Lu3SbO7 in Cmcm | ML-DFT (r2SCAN) | electronic permittivity by r2SCAN: 4.0
Cs2PtN2 in P-3m1, #164 | ML-DFT (r2SCAN) | electronic permittivity by r2SCAN: 6.4
La4EuGd3O12 in P-1 | ML-DFT (r2SCAN) | electronic permittivity: 4.3
Li2SbAsO6 in R3, #146 | ML-hybrid DFT (HSE06) | electronic permittivity: 3.3
MgZn15Si8O40 in P1 | ML-DFT (r2SCAN) | electronic permittivity by r2SCAN: 2.8
Li2Y3Ag2SbSe8 in R-3m | ML-r2SCAN and PBEsol+U | electronic permittivity: 9
K(HF)(H2PO4) in P21/c | ML-r2SCAN and HSE06 | electronic permittivity: 2.1
wurtzite-derived Zn2PN3 | ML-DFT (r2SCAN) | electronic permittivity: 5.1
Li2NiSnS4 in Pc, #7 | ML-hybrid DFT (HSE06) | electronic permittivity: 4.9
Y2ScGaO6 in P2_1/c, #14 | ML-hybrid DFT (HSE06) | electronic permittivity: 4.0
HgZr(AsO4)2 in C2/m, #12 | ML-DFT (r2SCAN) | electronic permittivity: 3.4
C3H3N5O4 in P2_1/c, #14 | ML-PBE0 | electronic permittivity: 2.7
NaSbTeO6 in P-31c, #163 | ML-hybrid DFT (HSE06) | electronic permittivity: 3.0
Ca2V2O7 in P-1, #2 | ML-DFT (r2SCAN) | electronic permittivity by r2SCAN: 3.8
Al4Si2Ge21 in R3, #146 | ML-hybrid DFT (HSE06) | electronic permittivity: 14
Cu3Si10Ag9Te4S6 in P-42m, #111 | ML-DFT (r2SCAN) | electronic permittivity by r2SCAN: 11
Sr3TiGeO7 in I4mm, #107 | ML-DFT (r2SCAN) | electronic permittivity: 4.4
Mo2Se2Cl7O2F7 in P2/c, #13 | ML-HSE06, on the structure from r2SCAN+U+rVV10 | electronic permittivity: 3.0
HfZr3Mo8O32 in C2, #5 | ML-hybrid DFT (HSE06) | electronic permittivity: 3.8
Sr4Te3Cl2 in P-3m1, #164 | ML-DFT (r2SCAN) | electronic permittivity by r2SCAN: 4.3
Sc4V2O9 in P-3c1, #165 | ML-r2SCAN+U and HSE06 | electronic permittivity: 4.5
LuPdCl5 in P-1, #2 | ML-hybrid DFT (HSE06) | electronic permittivity: 3.4
B2O3 in R-3c, #167 | ML-DFT (r2SCAN) | electronic permittivity by r2SCAN: 2.6
Ba2Y2S5 in I4/mmm, #139 | ML-DFT (r2SCAN) | electronic permittivity by r2SCAN: 5.3
Li3Y2Tm3P12O39 in P-4 | ML-hybrid DFT (HSE06) | electronic permittivity: 2.7
Mg19CoO20 in P4/mmm, #123 | ML-r2SCAN+U and HSE06 | electronic permittivity: 3.0
Ag3TaTe4 in I-42m | ML-DFT (r2SCAN) | electronic permittivity by r2SCAN: 9
Ra5SeS4 in Immm, #71 | ML-r2SCAN and r2SCAN+rVV10 | electronic permittivity: 4.4
K5AuP2 in P6_3/mmc, #194 | ML-r2SCAN and r2SCAN+rVV10 | electronic permittivity: 5.4
SrIn16Se7S16 in Cmm2, #35 | ML-DFT (r2SCAN) | electronic permittivity by r2SCAN: 5.3
MgCd7Ga8P8S8 in P1, #1 | ML-DFT (r2SCAN) | electronic permittivity by r2SCAN: 7.2
Sr2TiSnO6 in C2/m, #12 | ML-HSE06, on the structure from r2SCAN0 | electronic permittivity in HSE06: 4.3